According to ML-DFT (r2SCAN), La3(TeO6)(BO3) (P63) (300 K) has an isotopically pure lattice thermal conductivity of 2.73 W/(m K).

At the ML-DFT (r2SCAN) level, AgInSeS (Cc) shows a mean lattice thermal conductivity with one isotope of each element at 300 K by the Boltzmann equation in r2SCAN of 0.65 W/(m K).